Values estimated by a neural network for real and hypothetical materials.

| Crystal | Symmetry | Theory | Predicted band gap E_g [eV] |
|---|---|---|---|
| Rh-Au-Ga compound Rh₂AuGa₄ | Cmmm, #65 | ML-r2SCAN | 0.0 |
| PdZn3 | P42/mnm | ML-r2SCAN+rVV10 | 0.0 |
| RbHf₂Te₃Se | R3̄m, #166 | ML-r2SCAN+rVV10 | 0.0 |
| Hf₃GeAs₅ | Pmc2₁, #26 | ML-r2SCAN | 0.0 |
| Ag-In compound Ag₂In₃ | P1̄, #2 | ML-r2SCAN | 0.0 |
| uranium osmium nitride UOsN₂ | Pnma, #62 | ML-r2SCAN | 0.0 |
| zinc metasilicate | P4₂/mnm, #136 | ML-r2SCAN+rVV10 | 3.8 |
| VSiO5 | P21/m | ML-TASK | 1.6 |